Estimates for ideal, clean interfaces

{"compound": "Cmcm LaRh (010)/Fm-3m PbTe (100) interface", "method": "ML-predicted r²SCAN+rVV10", "remark": "this method failed a lab check: work of separation", "W_sep [J m-2]": 1.33}
{"compound": "P63/mmc MoTe2 (0001)/Fm-3m SnTe (111) interface", "method": "ML-predicted r²SCAN+rVV10", "W_sep [J m-2]": 0.28}
{"compound": "P63/mmc Er(10-10) on Pm-3m SrHg(110)", "method": "ML-predicted r²SCAN+rVV10", "W_sep [J m-2]": 1.61}
{"compound": "I4/mmm MoSi2 (101)/F-43m SiC (110) interface", "method": "ML-predicted r²SCAN+rVV10", "remark": "this method failed a lab check: work of separation", "W_sep [J m-2]": 3.8}